At the ML-r²SCAN and r²SCAN+rVV10 level, K2AgTaS4 [Fddd] shows an electronic polarisability of 25.7 Å³ per formula unit. According to ML-HSE06, W4MoO12 [Cm] has an electronic polarisability of 34.6 Å³ per formula unit. According to ML-HSE06, LiY2TiTcO9 [Amm2] has an electronic polarisability of 21.0 Å³ per formula unit. At the ML-r2SCAN level, MgSiO3 [Imma] shows an electronic polarisability of 4.14 Å³ per formula unit. At the ML-r²SCAN and r²SCAN+rVV10 level, GeAs2O7 [Pnn2] shows an electronic polarisability of 12.6 Å³ per formula unit. According to ML-r2SCAN, K2P2S6 [Cmc21] has an electronic polarisability of 18.8 Å³ per formula unit. At the ML-HSE06 level, SnGe2Si [I-42d] shows an electronic polarisability of 18.5 Å³ per formula unit. At the ML-HSE06 level, LaAgTiS4 [P4/nmm] shows an electronic polarisability of 25.9 Å³ per formula unit. At the ML-HSE06 level, SrGaRhO4 [Imma] shows an electronic polarisability of 11.4 Å³ per formula unit. According to ML-r2SCAN, Ca2CuScO3Se [P21] has an electronic polarisability of 17.0 Å³ per formula unit. At the ML-HSE06 level, BaRuF6 [R-3m] shows an electronic polarisability of 9.2 Å³ per formula unit. According to ML-r2SCAN, LaWSbO6 [C2] has an electronic polarisability of 17.1 Å³ per formula unit. At the ML-HSE06 level, GdRhS2 [P21/c] shows an electronic polarisability of 14.0 Å³ per formula unit. At the ML-r²SCAN+U and HSE06 level, CaLuSn(SbO4)3 [R3c] shows an electronic polarisability of 25.3 Å³ per formula unit. According to ML-r²SCAN+U and HSE06, BaMg7Ge6O20 [C2] has an electronic polarisability of 37.2 Å³ per formula unit. According to ML-HSE06, AgZnSeBr [Pmma] has an electronic polarisability of 13.4 Å³ per formula unit. At the ML-r2SCAN level, Ca5Te3O14 [Cmce] shows an electronic polarisability of 31.7 Å³ per formula unit. At the ML-r²SCAN and r²SCAN+rVV10 level, BiI3 [R-3] shows an electronic polarisability of 25.9 Å³ per formula unit. At the ML-HSE06 level, Rb3V5O14 [P31m] shows an electronic polarisability of 37.8 Å³ per formula unit. According to ML-HSE06, FrHS2O7 [P-1] has an electronic polarisability of 12.6 Å³ per formula unit. According to ML-r2SCAN, Rb2PtTeO6 [P21/c] has an electronic polarisability of 17.8 Å³ per formula unit. At the ML-r2SCAN level, BaAl4O7 [C2/c] shows an electronic polarisability of 14.5 Å³ per formula unit. At the ML-HSE06 level, K2SCl6 [P21/c] shows an electronic polarisability of 25.2 Å³ per formula unit. According to ML-HSE06, BiAgTiO4 [P4/nmm] has an electronic polarisability of 13.7 Å³ per formula unit.